Task: estimate the ML-r2SCAN result for Ba9Y2Sc2As3N7 in No. 159 (at 300 K).
Answer: isotopically pure lattice thermal conductivity 1.21 W/m·K

Task: estimate the ML-r2SCAN result for ordered GaSb0.5As0.5 in No. 122.
Answer: lattice contribution to the thermal conductivity at 300 K (directional average, single isotope per element, r2SCAN + BTE) 22.5 W/m·K

Q: What does ML-r2SCAN give for MgV4NiO12 in Pbcn (at 300 K)?
A: The isotopically pure lattice thermal conductivity is 3.3 W/m·K.

Q: What does ML-r²SCAN+rVV10 give for the calcium beryllium telluride CaBe2Te3 in No. 9 (at 300 K)?
A: The isotopically pure lattice thermal conductivity is 2.22 W/m·K.

Q: What does ML-r2SCAN give for Rb2ScTi4O10F in No. 87 (at 300 K)?
A: The isotopically pure lattice thermal conductivity is 2.74 W/m·K.

Q: What does ML-r2SCAN give for Ca2Cd3Sn7Sb3P7 in No. 2?
A: The lattice contribution to the thermal conductivity at 300 K (directional average, single isotope per element, r2SCAN + BTE) is 1.08 W/m·K.

Task: estimate the ML-r2SCAN result for the lithium magnesium tin selenide Li2MgSnSe4 in No. 7 (at 300 K).
Answer: isotopically pure lattice thermal conductivity 4.5 W/m·K

Q: What does ML-r2SCAN give for Mo4SeS7 in P63mc (at 300 K)?
A: The isotopically pure lattice thermal conductivity is 51 W/m·K.

Q: What does ML-r²SCAN+rVV10 give for the titanium copper oxide TiCuO3 in No. 148?
A: The lattice contribution to the thermal conductivity at 300 K (directional average, single isotope per element, r2SCAN + BTE) is 7.3 W/m·K.

Q: What does ML-r2SCAN give for Ge3N4 in No. 176 (at 300 K)?
A: The isotopically pure lattice thermal conductivity is 70 W/m·K.

Q: What does ML-r²SCAN+rVV10 give for AgCdBe2AlTe5 in No. 1 (temperature: 300)?
A: The lattice contribution to the thermal conductivity at 300 K (directional average, single isotope per element, r2SCAN + BTE) is 3.8 W/m·K.

Q: What does ML-r2SCAN give for the cesium palladium selenide Cs2Pd3Se4 in No. 69?
A: The lattice contribution to the thermal conductivity at 300 K (directional average, single isotope per element, r2SCAN + BTE) is 1.73 W/m·K.